Surrogate-model predictions

formula & theory & remark & result \\
\hline
tetragonal BaTiO3 (100)/SrZnO2 (001) & ML-r2SCAN+rVV10 & - & interface separation energy 1.92 J m⁻² \\
TiAl (001)/CaF2 (110) & ML-r2SCAN+rVV10 & this method failed a lab check: work of separation & interface separation energy 0.84 J m⁻² \\
Pd4Se (001)/HfGe2 (010) & ML-r2SCAN+rVV10 & - & interface separation energy 3.88 J m⁻² \\
RuAl (110)/PbO (001) (litharge structure) & ML-r2SCAN+rVV10 & this method failed a lab check: a work of adhesion's change between two substrates & work of interfacial separation per unit area 0.95 J m⁻² \\
Mo (100)/LiGa (100) & ML-r2SCAN+rVV10 & - & interface separation energy 3.66 J m⁻² \\
YRh2 (111)/SrMg2Sb2 (0001) & ML-r2SCAN+rVV10 & this method failed a lab check: work of separation & interface separation energy 2.3 J m⁻² \\
ZrTe (10-11)/Pt2B (0001) & ML-r2SCAN+rVV10 & - & interface separation energy 3.27 J m⁻² \\
CuSe2 (101)/ZrAl3 (001) & ML-r2SCAN+rVV10 & - & interface separation energy 2.39 J m⁻² \\
Re (0001)/PrHg (111) & ML-r2SCAN+rVV10 & - & interface separation energy 2.86 J m⁻² \\
P-3m1 Sb2Te(0001) on P63/mmc Sr(0001) & ML-r2SCAN+rVV10 & - & interface separation energy 1.59 J m⁻² \\
Fm-3m Pt(110) on I41/a CaWO4(001) & ML-r2SCAN+rVV10 & this method failed a lab check: work of separation & interface separation energy 0.98 J m⁻² \\
Fe2B (101)/Ra (100) & ML-r2SCAN+rVV10 & - & interface separation energy 1.58 J m⁻² \\
SrMg (100)/TaIr3 (100) & ML-r2SCAN+rVV10 & - & interface separation energy 3.56 J m⁻² \\
Ba(110) on HfO2(210) (polar orthorhombic hafnia structure) & ML-r2SCAN+rVV10 & this method failed a lab check: a work of adhesion's change between two substrates & work of interfacial separation per unit area 1.33 J m⁻² \\
Cd (10-11)/V3B2 (100) & ML-r2SCAN+rVV10 & - & interface separation energy 2.67 J m⁻² \\
HfTe2 (0001)/LaSb (100) & ML-r2SCAN+rVV10 & - & interface separation energy 0.5 J m⁻² \\
Ni3Si (111)/BiI3 (01-12) & ML-r2SCAN+rVV10 & this method failed a lab check: work of separation & interface separation energy 1.22 J m⁻² \\
PaN (111)/KAuO2 (001) & ML-r2SCAN+rVV10 & this method failed a lab check: work of separation & interface separation energy 0.63 J m⁻² \\
LuMg (100)/CrSb (10-10) & ML-r2SCAN+rVV10 & - & interface separation energy 2.52 J m⁻² \\
CoPt (100)/Cu3VS4 (110) & ML-r2SCAN+rVV10 & this method failed a lab check: work of separation & interface separation energy 2.15 J m⁻² \\
Fe3O4 (111)/TiC (100) & ML-r2SCAN+rVV10 & - & interface separation energy 2.82 J m⁻² \\
ScGe (010)/Th2N2Te (102) & ML-r2SCAN+rVV10 & this method failed a lab check: work of separation & interface separation energy 1.32 J m⁻² \\
WSi2 (110)/VH2 (111) & ML-r2SCAN+rVV10 & - & interface separation energy 2.79 J m⁻² \\
TiTc (111)/WO3 (001) & ML-r2SCAN+rVV10 & this method failed a lab check: work of separation & interface separation energy 3.03 J m⁻² \\
Be (0001)/ZrH2 (101) & ML-r2SCAN+rVV10 & - & interface separation energy 2.72 J m⁻² \\
NbGe2 (10-11)/FeNi (100) & ML-r2SCAN+rVV10 & - & interface separation energy 3.52 J m⁻² \\
LaMg (110)/SrTiO3 (100) & ML-r2SCAN+rVV10 & this method failed a lab check: work of separation & interface separation energy 2.2 J m⁻² \\
ThSe (100)/BaB2Se6 (001) & ML-r2SCAN+rVV10 & this method failed a lab check: work of separation & interface separation energy 0.57 J m⁻² \\
AlInN2 (010) [wurtzite (10-10)]/CuCl (100) & ML-r2SCAN+rVV10 & - & interface separation energy 1.3 J m⁻² \\
WP2 (111)/RbErS2 (10-14) & ML-r2SCAN+rVV10 & this method failed a lab check: work of separation & interface separation energy 0.98 J m⁻² \\
Nb (110)/Ni3N (11-21) & ML-r2SCAN+rVV10 & - & interface separation energy 4.93 J m⁻² \\
Ca (111)/YB2 (10−11) (aluminium diboride structure) & ML-r2SCAN+rVV10 & this method has passed no lab check, and failed one on pairs that react & work of interfacial separation per unit area 1.65 J m⁻² \\